crystal & symmetry & case & theory & remark & result \\
\hline
Zr$_3$NbCo$_8$ & R3m & - & ML-r²SCAN & - & bulk/shear modulus ratio 2.24 \\
Ca$_5$Ni$_4$V$_6$O$_{24}$ & I4$_1$22 & - & ML-r2SCAN+U & - & first-moment Debye temperature 735 K \\
Ca$_3$SrPd$_4$ & P2$_1$/m & - & ML-r²SCAN & - & density of states at the Fermi energy 0.295 per eV per atom \\
Cr4Mo2O9 & P-3c1 & Mn on Mo's site & ML-DD-RSH-CAM & further charges may be stable & trap depth E$_c$ − E$_t$ (0/1-) 1.51 eV \\
Y$_2$Zn$_3$Ga$_4$Al & P$\bar{4}$m2 & - & ML-r²SCAN & - & elastic constant C$_{11}$ 138 GPa \\
SrCo(AuO3)F2 & P63 & - & ML-r2SCAN+U shifted to the HSE06 gap & - & n(0) 1.97 \\
Ba$_4$Na$_3$Sr$_2$Ga$_9$Pd$_{12}$ & I4$_1$/a & - & ML-r²SCAN & - & reflectivity for light of wavelength 450 nm 44.0 % \\
Ag$_5$Zn$_6$In & P2$_1$/c & - & ML-r²SCAN & - & energy width ΔE of the hyperbolic window 0.000 eV \\
CsRb$_2$CrH$_6$ & Fm$\bar{3}$m & - & ML-HSE06 & - & predicted minimum direct band gap 4.65 eV \\
YSr$_2$AuO$_4$ & P$\bar{3}$m1 & - & ML-r²SCAN & - & magnetic moment per atom 0.000 μ_B/atom \\
TiO(SO$_3$) & Ima2 & - & ML-r2SCAN shifted to the HSE06 gap & - & n (E ∥ c, λ = 589 nm) 2.05 \\
(0 0 1)-oriented monoclinic double perovskite strontium yttrium niobate surface & - & from the bulk band edges & ML-HSE06 & - & E$_{vac}$ − E$_{CBM}$ 1.06 eV \\